germanium telluride (112̄0) (R3m)/lead zirconate (001) (Pbam); ML-r2SCAN+rVV10 with HSE06 band edges; VBO (GeTe relative to PbZrO₃) 2.42 eV